an amorphous SiO₂/HfO₂ gate stack with 75% W–25% U oxide dipole layer was studied in ML-r2SCAN (remark: a learned potential made the glass; this method failed a lab check; the HfO2 is largely crystalline), where its ΔVth equals -0.231 V. Al1 P1 S3 Zn3 [R3m] was studied in ML-r2SCAN, where its mean linear CTE at 300 K equals 6.6 ppm/°C. Within ML-r2SCAN, amorphous Co₇₂Zr₁₂W₆Si₁₀ alloy (remark: a learned potential made the glass) is found to have an energy of formation ΔEf of -0.05 eV per atom. Nb2MoTcB6 [Amm2] was studied in ML-PBEsol, where its ρ(300 K) equals 18.2 μΩ·cm. Within ML-r2SCAN, As4 Be1 K1 Mn4 [Immm] is found to have an effective mass of electrons of 1.75 m0. MoAl5 on GaN(10-10) was studied in ML-r²SCAN with HSE06 band edges (remark: this method failed a lab check), where its n-type barrier height equals 0.75 eV. The (110) facet of K1 Na2 O2 Sb1 [Pnnm] was studied in ML-r2SCAN, where its ionization potential (IP) equals 2.91 eV. Within ML-r2SCAN, Ta1 Zr5 [Cm] is found to have an enthalpy of formation of 0.10 eV per atom. amorphous 52.2HfO₂·14.9Ta₂O₅·23.6ZrO₂·9.3Al₂O₃ was studied in ML-r²SCAN with HSE06's shift (remark: a learned potential made the glass; this method failed a lab check), where its predicted Tauc gap energy ET equals 4.97 eV. Within ML-r²SCAN+U+rVV10 and HSE06, Li2FeAs3CO10 [Aea2] is found to have a high-frequency dielectric constant ε∞ of 3.16. a LaZn(110)/Ca₂Al₂O₅(010) stack was studied in ML-r²SCAN+rVV10 with HSE06 band edges (remark: this method failed a lab check), where its n-type barrier height equals 1.12 eV. RuBi on amorphous Al2O3 was studied in ML-r2SCAN (remark: a learned potential made the glass), where its work of separation W_sep without relaxation equals 0.12 J/m². As2 La1 Ru1 V1 [I-4m2] was studied in ML-r2SCAN, where its predicted band-gap energy equals 0.00 eV. Within ML-r²SCAN+U, the (010) surface of Y2Be2MnBi2O10 [P21/c] is found to have an E_surf of 1.08 J/m². amorphous 55Nb₂O₅·38.8HfO₂·6.2CaO was studied in ML-r²SCAN+rVV10 (remark: a learned potential made the glass), where its E equals 81 GPa. Within ML-HSE06 with spin–orbit coupling, the In₀.₈₁₂₅Al₀.₁₈₇₅As₀.₅P₀.₅/In₀.₂₅Al₀.₇₅As₀.₅Sb₀.₅ interface, (110) orientation, at the in-plane lattice constant of GaSb (remark: this method failed a lab check) is found to have a CBM of In₀.₂₅Al₀.₇₅As₀.₅Sb₀.₅ relative to In₀.₈₁₂₅Al₀.₁₈₇₅As₀.₅P₀.₅ of 0.86 eV. an amorphous Ti₀.₆Nb₀.₄Se₂.₂/InGaAs₂ gate stack was studied in ML-r²SCAN with hybrid band edges (remark: a learned potential made the glass; this method failed a lab check), where its CBM of Ti₀.₆Nb₀.₄Se₂.₂ relative to InGaAs₂ equals 1.46 eV. Within ML-r²SCAN with HSE06's shift, a-(Al₂O₃)₀.₉₅(Sc₂O₃)₀.₀₅ (remark: a learned potential made the glass; this method failed a lab check) is found to have a predicted Tauc gap energy ET of 5.79 eV. Within ML-HSE06 with spin–orbit coupling, the Zn₀.₆₂₅Mg₀.₃₇₅S₀.₆₈₇₅Te₀.₃₁₂₅/Zn₀.₅Cd₀.₅S interface, (110) orientation, at the in-plane lattice constant of GaAs (remark: this method failed a lab check) is found to have a VBM of Zn₀.₆₂₅Mg₀.₃₇₅S₀.₆₈₇₅Te₀.₃₁₂₅ relative to Zn₀.₅Cd₀.₅S of 0.81 eV. Ga1 Hg1 S1 Se1 [I2₁2₁2₁] was studied in ML-r²SCAN+rVV10, where its effective mass of electrons equals 0.163 m0. Within ML-PBEsol, ZrTa2Ga4 [I4/mmm] is found to have a ρ(300 K) of 30.0 μΩ·cm. Within ML-r2SCAN, Ni3 Si1 Sn2 [P2₁/c] is found to have a predicted band-gap energy of 0.00 eV. an amorphous Ga₀.₇Ba₀.₃O₁.₃₅/GaN gate stack was studied in ML-r²SCAN with hybrid band edges (remark: a learned potential made the glass; this method failed a lab check), where its CBM of Ga₀.₇Ba₀.₃O₁.₃₅ relative to GaN equals 0.94 eV. Within ML-r2SCAN, La3 P6 Pa1 Sr2 [C2/m] is found to have an effective mass of electrons of 0.33 m0. Ga4 In8 Mg9 Sr6 [P6₃mc] was studied in ML-r2SCAN, where its shear modulus of elasticity equals 27.9 GPa. Within ML-r2SCAN, the (010) facet of Ir1 Si2 Y2 [C2/m] is found to have an E_surf of 1.78 J/m². Within ML-r²SCAN+rVV10, the interface between Hf(0001) and Al-terminated 211 MAX-type Nb₂AlC(0001) (remark: this method failed a lab check) is found to have a separation work of 3.83 J/m². In2 O6 Sr3 [I4/mmm] was studied in ML-r2SCAN, where its mean linear CTE at 300 K equals 12.9 ppm/°C. Within ML-r2SCAN, GdWO3 [Pnma] is found to have a predicted band-gap energy of 1.13 eV. Within ML-r2SCAN, amorphous 44.1HfO₂·26TiO₂·13Al₂O₃·16.9SiO₂ (remark: a learned potential made the glass) is found to have a dielectric constant κ (static) of 14.7. Within ML-r²SCAN+rVV10, Au1 Re1 Ta6 [P4/mmm] is found to have a compression modulus of 237 GPa. Within ML-r²SCAN+rVV10, amorphous 60.9Y₂O₃·26.1SiO₂·13Ga₂O₃ (remark: a learned potential made the glass) is found to have an E of 107 GPa.